Surrogate-model predictions

surrogate r2SCAN+rVV10 gives hexagonal Ti (0001)/orthorhombic MgB<sub>4</sub> (100) (remark: this method failed a lab check: work of separation) a work of separation (WoS) of 3.52 J m-2.
surrogate r2SCAN+rVV10 gives tetragonal Sr<sub>2</sub>Nb<sub>5</sub>O<sub>9</sub> (001)/cubic LaH<sub>2</sub> (111) a work of separation (WoS) of 1.19 J m-2.
surrogate r2SCAN+rVV10 gives Fm-3m DyH2(110) on Fd-3m LuIr2(110) a work of separation (WoS) of 3.09 J m-2.
surrogate r2SCAN+rVV10 predicts that orthorhombic PdGe (111)/hexagonal Pd<sub>2</sub>Ge (10-10) has a work of separation (WoS) of 2.87 J m-2.
surrogate r2SCAN+rVV10 gives cubic HoTl (110)/chalcopyrite AgAlTe<sub>2</sub> (110) (remark: this method failed a lab check: work of separation) a work of separation (WoS) of 1.22 J m-2.
surrogate r2SCAN+rVV10 predicts that monoclinic TaS<sub>3</sub> (10-1)/CaFe2O4-type SrY<sub>2</sub>O<sub>4</sub> (101) (remark: this method failed a lab check: work of separation) has a work of separation (WoS) of 0.62 J m-2.
surrogate r2SCAN+rVV10 predicts that Hf(0001) on BaO(001) (rock salt structure) (remark: this method failed a lab check: a work of adhesion's change between two substrates) has an interfacial cleavage energy of 1.46 J m-2.
surrogate r2SCAN+rVV10 gives orthorhombic ScSi (111)/perovskite GdGaO<sub>3</sub> (100) (remark: this method failed a lab check: work of separation) a work of separation (WoS) of 1.54 J m-2.
surrogate r2SCAN+rVV10 predicts that orthorhombic ZnSiN<sub>2</sub> (100)/orthorhombic CsCuO (010) has a work of separation (WoS) of 0.8 J m-2.
surrogate r2SCAN+rVV10 gives tetragonal YB<sub>4</sub> (001)/fcc Pt (111) a work of separation (WoS) of 4.37 J m-2.
surrogate r2SCAN+rVV10 gives hexagonal TaB<sub>2</sub> (0001)/α-Pt<sub>2</sub>Si (100) a work of separation (WoS) of 4.59 J m-2.
surrogate r2SCAN+rVV10 gives Fm-3m Rh(110) on Fddd RuAl2(111) (remark: this method failed a lab check: work of separation) a work of separation (WoS) of 4.83 J m-2.